Rough figures, taken from calculations and perturbed at random.

We consider the Ca-Lu pair (Ca_Hf–Lu_Hf) in monoclinic hafnia (remark: the host may rearrange around Ca_Hf–Lu_Hf(+1); the host may rearrange around Ca_Hf–Lu_Hf(0)), for which the approximate HSE06 (1+/0) donor level above the valence band is about -0.03 eV.
For reference, the approximate HSE06 (1-/2-) double acceptor level above the valence band for antisite B on the N sublattice (B_N) in h-boron nitride (P63/mmc) is about 4.6 eV.
Approximate PBE0 puts the (1-/3-) transition level above the valence band for the W-Zr pair (W_Hf–Zr_Hf) in monoclinic hafnia (P21/c) (remark: some electrons of W_Hf–Zr_Hf(-3) may be the host's own) at about 5.52 eV.
The predicted (1+/0) donor level above the valence band for the N-N pair (N_O–N_O) in sinoite (disilicon dinitride oxide), using approximate HSE06, is about 0.98 eV.
Approximate r2SCAN (1+/0) donor level above the valence band for a Mg substitutional on Hf (Mg_Hf) in o-hafnia (Pca21) (remark: the host may rearrange around Mg_Hf(+1); the host may rearrange around Mg_Hf(0)): about 0.0 eV.
Modelling antisite P on the In sublattice (P_In) in zinc-blende indium(III) phosphide (F-43m) with approximate HSE06, one finds that the (2+/1+) double donor level above the valence band is about 0.25 eV.
Within approximate PBE0, the (2+/0) transition level above the valence band for the P-H pair (P_Ge–H_i) in alpha-quartz germania (P3121) (remark: the host may rearrange around P_Ge–H_i(0)) comes to about 4.80 eV.
For Mg on In's site in bixbyite In2O3 (Ia-3), the (0/1-) acceptor level above the valence band expected from approximate PBE0 is 0.79 eV.
At the approximate PBE0 level, the (1+/0) donor level above the valence band for the Sr-Zr pair (Sr_Hf–Zr_Hf) in ferroelectric orthorhombic hafnia (remark: the host may rearrange around Sr_Hf–Zr_Hf(+1)) is about 1.2 eV.
Result for the Si-Sn pair (Si_Ga–Sn_Ga) in wurtzite gallium(III) nitride (remark: at or just beyond a band edge in HSE06), approximate r2SCAN level, (2+/0) transition level above the valence band: 3.06 eV.
System: the Cd-Mg pair (Cd_Ga–Mg_Ga) in 3C-gallium(III) phosphide; functional: approximate HSE06; (1-/2-) double acceptor level above the valence band: 1.0 eV.
We report the approximate HSE06 (0/1-) acceptor level above the valence band for the Hf-O pair (Hf_Al–O_N) in wurtzite aluminum nitride as 4.82 eV.
[approximate r2SCAN] The (2-/3-) triple acceptor level above the valence band for a Si substitutional on Al (Si_Al) in α-aluminum oxide (R-3c) (remark: some electrons of Si_Al(-2) may be the host's own; some electrons of Si_Al(-3) may be the host's own) is 6.89 eV.
Approximate r2SCAN puts the (2-/3-) triple acceptor level above the valence band for the F-vacancy pair (F_O–Va_N) in sinoite (disilicon dinitride oxide) (remark: F_O–v_N can rearrange into a lower defect; at or just beyond a band edge in HSE06) at 6.13 eV.
The approximate HSE06 (0/2-) transition level above the valence band for the Zn-H pair (Zn_Al–H_i) in α-aluminum oxide (R-3c) is 6.21 eV.
For the (1+/0) donor level above the valence band of the Ca-Fe pair (Ca_Ga–Fe_Ga) in alpha-gallium(III) nitride, approximate r2SCAN yields about 0.0 eV.
